Estimated by a model fitted to DFT

{"compound": "β-gallium oxide", "system": "Sc diffusing interstitially, q=+3", "method": "surrogate DFT (r2SCAN)", "migration barrier [eV]": 0.77}
{"compound": "β-silicon nitride", "system": "C diffusing interstitially, q=0", "method": "estimated DFT (r2SCAN)", "migration barrier [eV]": 1.1}